Estimates, from a fitted model

Sample: LiZr12 [I4/mmm]. Known ML-estimated indentation hardness: 214 HV.
Correction: the ML-estimated indentation hardness of Ba2Y0.99Bi0.01NbO6 is 6.4 GPa.
YAl4 is characterized by an ML-estimated microhardness of 3.15 GPa.